According to ML-HSE, the (112) surface of LiMn2CuAs2 in P-4m2 (from the bulk band edges) has an EA of 3.24 eV.

According to ML-r²SCAN+rVV10, a (110)-oriented Ac₄N₂Se₃ surface in C2/c (from the bulk band edges) has an EA of 2.58 eV.

At the ML-HSE level, the (100) surface of LiF3 in C2/c (from the bulk band edges) shows an EA of 5.75 eV.

According to ML-r²SCAN+rVV10, a (102)-oriented LaS₃ surface in P2₁/m (from the bulk band edges) has an EA of 3.72 eV.

At the ML-r²SCAN level, the (010) surface plane of Zr₂O₂(O₂) in C2/m (from the bulk band edges) shows an EA of 1.89 eV.

According to ML-r²SCAN, a (103)-oriented Ba₃Gd₂O₆ surface in I4/mmm (from the bulk band edges) has an EA of 0.36 eV.

According to ML-HSE, the (001) surface of Ac2Mo2O9 in P-1 (from the bulk band edges) has an EA of 3.59 eV.

According to ML-HSE, a (100)-oriented La₃BiO₃ surface in C2/m (from the bulk band edges) has an EA of 1.44 eV.

At the ML-HSE level, a (201̄)-oriented Ag₂Ga₂TeSe₃ surface in C2 (from the bulk band edges) shows an EA of 4.45 eV.

According to ML-HSE, a (001)-oriented Ag₂CdGeSe₄ surface in I4̄2m (from the bulk band edges) has an EA of 4.57 eV.

According to ML-r²SCAN, the (010) surface of Sr2V2O7 in C2/m (from the bulk band edges) has an EA of 1.67 eV.

At the ML-r²SCAN level, a (111)-oriented NaCrTe₂ surface in Fd3̄m (from the bulk band edges) shows an EA of 3.51 eV.

According to ML-HSE, a (1̄13)-oriented Cs₂K₂OCl₂ surface in P1̄ (from the bulk band edges) has an EA of 0.28 eV.

According to ML-HSE, a (111)-oriented KZnF₃ surface in Pm3̄m (from the bulk band edges) has an EA of 1.55 eV.

According to ML-r²SCAN, a (011)-oriented Sr₂VO₄F surface in Pbcm (from the bulk band edges) has an EA of 2.13 eV.

According to ML-HSE, a (110)-oriented BeSnSbAs surface in Cc (from the bulk band edges) has an EA of 3.96 eV.